Ga6 Ge1 Te10 (C2) | ML-r2SCAN+rVV10 | electron density-of-states effective mass 0.91 m₀
Cl2 Gd1 H3 Hg1 S1 (R-3m) | ML-r2SCAN+rVV10 | electron density-of-states effective mass 13.4 m₀
C6 Cu12 S2 Sc3 Se8 Ta1 (Pmn21) | ML-DFT (r2SCAN) | electron density-of-states effective mass 1.86 m₀
K3 Na1 Sn1 Te4 (P-43m) | ML-DFT (r2SCAN) | electron density-of-states effective mass 0.51 m₀